ML-r2SCAN + spin-orbit coupling predicts that C5H15TaO7As2 (space group P-1) has a spin splitting of the valence band of 0.0 meV.
ML-r2SCAN + spin-orbit coupling predicts that LiHf(CO$_3$)(PO$_4$) (space group #4) has a spin splitting of the valence band of 0.8 meV.
ML-r2SCAN + spin-orbit coupling predicts that Ra$_2$MgSeO$_6$ (space group #225) has a spin splitting of the valence band of 0.0 meV.
ML-r2SCAN + spin-orbit coupling gives K2Tl2P2Se6 (space group C2/m) a spin splitting of the valence band of 0.0 meV.
ML-r2SCAN + spin-orbit coupling predicts that MgZnSeO (space group #2) has a spin splitting of the valence band of 0.0 meV.
ML-r2SCAN + spin-orbit coupling gives KLa2AgS4 (space group Cmcm) a spin splitting of the valence band of 0.0 meV.
ML-r2SCAN + spin-orbit coupling predicts that Li$_4$Sn$_4$(C$_2$O$_4$)$_3$F$_6$ (space group #2) has a spin splitting of the valence band of 0.0 meV.
ML-r2SCAN + spin-orbit coupling predicts that Sr$_{18}$Li$_6$Sc$_2$Hg$_9$P$_{24}$ (space group #186) has a spin splitting of the valence band of 0.0 meV.
ML-r2SCAN + spin-orbit coupling predicts that CaSbF$_5$ (space group #114) has a spin splitting of the valence band of 0.1 meV.
ML-r2SCAN + spin-orbit coupling gives Sc(BF$_4$)$_3$ (space group #176) a spin splitting of the valence band of 0.0 meV.
ML-r2SCAN + spin-orbit coupling gives RbScP$_2$Se$_7$ (space group #5) a spin splitting of the valence band of 13.3 meV.
ML-r2SCAN + spin-orbit coupling gives zinc diphosphide (space group #33) a spin splitting of the valence band of 0.0 meV.
ML-r2SCAN + spin-orbit coupling predicts that C$_{16}$H$_{12}$F$_3$NO$_3$ (space group #2) has a spin splitting of the valence band of 0.0 meV.
ML-r2SCAN + spin-orbit coupling predicts that RbCuSc2S4 (space group Cmcm) has a spin splitting of the valence band of 0.0 meV.
ML-r2SCAN + spin-orbit coupling gives AlZn$_6$CdBiO$_{11}$ (space group #146) a spin splitting of the valence band of 2.7 meV.
ML-r2SCAN + spin-orbit coupling gives Ag$_2$PHO$_4$ (space group #6) a spin splitting of the valence band of 14.8 meV.
ML-r2SCAN + spin-orbit coupling gives neodymium orthotantalate (space group #36) a spin splitting of the valence band of 4.2 meV.
ML-r2SCAN + spin-orbit coupling predicts that Pa$_4$SeS$_3$Br$_4$O$_4$ (space group #9) has a spin splitting of the valence band of 4.3 meV.
ML-r2SCAN + spin-orbit coupling predicts that AgCaF$_3$ (space group #161) has a spin splitting of the valence band of 12.4 meV.
ML-r2SCAN + spin-orbit coupling gives Ba$_2$PtSnO$_6$ (space group #166) a spin splitting of the valence band of 0.0 meV.
ML-r2SCAN + spin-orbit coupling predicts that LiBa$_2$PaS$_5$ (space group #36) has a spin splitting of the valence band of 0.2 meV.
ML-r2SCAN + spin-orbit coupling gives SiTeSe$_4$ (space group #12) a spin splitting of the valence band of 0.0 meV.
ML-r2SCAN + spin-orbit coupling predicts that Ba$_4$Hf$_3$TiO$_{12}$ (space group #229) has a spin splitting of the valence band of 0.0 meV.
ML-r2SCAN + spin-orbit coupling gives Cs$_4$LaYBi$_2$Te$_4$S$_4$ (space group #35) a spin splitting of the valence band of 7.1 meV.
ML-r2SCAN + spin-orbit coupling predicts that NaMgBeF$_5$ (space group #15) has a spin splitting of the valence band of 0.0 meV.
ML-r2SCAN + spin-orbit coupling gives RaHf(BO$_3$)$_2$ (space group #167) a spin splitting of the valence band of 0.0 meV.
ML-r2SCAN + spin-orbit coupling predicts that Na$_2$ZnO$_2$ (space group #164) has a spin splitting of the valence band of 0.0 meV.
ML-r2SCAN + spin-orbit coupling predicts that SbTe$_6$I$_3$ (space group #167) has a spin splitting of the valence band of 0.0 meV.
ML-r2SCAN + spin-orbit coupling predicts that Mn24H32N2O4 (space group P-1) has a spin splitting of the valence band of 0.0 meV.
ML-r2SCAN + spin-orbit coupling gives Rb$_4$Mg$_2$S$_5$ (space group #1) a spin splitting of the valence band of 0.1 meV.
ML-r2SCAN + spin-orbit coupling gives Ba3HfZr2O9 (space group P-3m1) a spin splitting of the valence band of 0.0 meV.
ML-r2SCAN + spin-orbit coupling predicts that Ba3WO6 (space group P1) has a spin splitting of the valence band of 1.1 meV.